Machine-learning estimates, not calculations

Within estimated r2SCAN+rVV10, P-3m1 HfS2(0001) on F-43m ZnTe(100) is found to have a work of interfacial separation of 0.3 J m-2.